{"compound": "tetragonal SPd(101)", "space_group": "P4/mmm", "method": "ML-r²SCAN", "work function [eV]": 5.46}
{"compound": "trigonal Cs3K3Pa2Zn4O12", "space_group": "P-3m1", "method": "ML-r²SCAN", "electron band mass [mₑ]": 1.57}
{"compound": "rhombohedral YInO2(11-20)", "space_group": "R3m", "system": "from the bulk band edges", "method": "ML-HSE06", "VBM depth below vacuum [eV]": 3.95}
{"compound": "KPbPSe4", "space_group": "P21/m", "method": "ML-r2SCAN+rVV10", "mh* [mₑ]": 1.19}
{"compound": "NaIn2Te2", "space_group": "I4/mmm", "system": "(105) surface", "method": "ML-r²SCAN", "γ_surf [J m⁻²]": 0.20}
{"compound": "trigonal Re3TcC2", "space_group": "P-3m1", "method": "ML-r²SCAN", "predicted bandgap energy [eV]": 0.00}
{"compound": "orthorhombic Y2Si(PS4)2(P2S7)", "space_group": "P21212", "method": "ML-HSE06", "high-frequency dielectric constant": 4.26}
{"compound": "fcc copper(110) contact on cubic indium antimonide (110), lattice match 2", "method": "ML-r2SCAN+rVV10 with HSE06 band edges", "remark": "this method failed a lab check", "electron injection barrier [eV]": -0.18}
{"compound": "orthorhombic Sr3Pt2Zn2", "space_group": "Immm", "method": "ML-r²SCAN", "plasma frequency [eV]": 3.76}
{"compound": "monoclinic La4Cu2Sn5(100)", "space_group": "C2/m", "method": "ML-r²SCAN", "work function [eV]": 3.11}
{"compound": "a-SiO2/(Tl,Be)Ox/a-HfO2 (Tl:Be = 75:25 in the interlayer)", "method": "ML-r²SCAN", "remark": "a learned potential made the glass; this method failed a lab check; the HfO2 is largely crystalline", "Vt shift [V]": -1.034}
{"compound": "tetragonal Pt3Ge(112)/rhombohedral boron subarsenide (01-12) junction", "method": "ML-r2SCAN+rVV10", "remark": "this method failed a lab check", "separation work [J m⁻²]": 3.41}